Estimated by a model fitted to DFT

[ML-HSE06] o-HfO2 in Pca21, nearest-neighbor pair of a La atom occupying a Hf site and substitutional As on the O sublattice: pair binding energy at total charge +2 = 1.03 eV